compound; symmetry; case; functional; remark; result
VAu2/InGaP2(001) interface; -; -; ML-r2SCAN; -; interface energy 0.6 J/m²
Mn2GeS3; Cmc21; Mn hopping between interstitial positions, ion charge: 1, path: the easiest; ML-r2SCAN on a learned potential's paths; -; migration barrier 0.8 eV
Li4MnSnGeSe7; P21/c; -; ML-r2SCAN+rVV10, with HSE06's ε∞; -; static dielectric constant 9
LuScGa6N8; Pca21; temperature: 300; ML-r2SCAN; -; mean lattice thermal conductivity with one isotope of each element at 300 K by the Boltzmann equation in r2SCAN 41 W/(m K)
BeAl2Se4; Fd-3m; -; ML-r2SCAN; -; hole mass 0.7 m_e
TiAl(101)–BaWO4(101) interface; -; -; ML-r2SCAN+rVV10 with HSE06 band edges; -; electron barrier 1.3 eV
Si0.75Ge0.25/Si0.15625Ge0.84375 on Ge(001); -; -; ML-HSE06 with spin–orbit coupling; this method failed a lab check; hole barrier from the first layer into the second -0.3 eV
HfGe2/GaN(0001) interface; -; -; ML-r2SCAN; -; interface energy 0.6 J/m²
Cu2GaAlSe2S2; C2; Si at the Al position (Si(Al)), at the defect's most favorable μ limit; ML-r2SCAN with HSE06 band edges; further charges may be stable; formation energy with Fermi level in mid gap 0.7 eV
Ca2Ge3O8; R-3c; -; ML-r2SCANh; -; static dielectric constant 10
monolayer BiOCl on NiSi2(111); -; -; ML-r2SCAN+rVV10 with HSE06 band edges; this method failed a lab check; electron barrier -0.1 eV
Mg8PdSn2; C2/m; -; ML-r2SCAN; -; estimated band gap 0.0 eV